# Output of a DFT surrogate for known or invented materials (not calculations)

[ML-r2SCAN meta-GGA] crystalline Mo3NbN4 on amorphous HfO2 (remark: a learned potential made the glass): rigid work of separation = 2.2 J/m2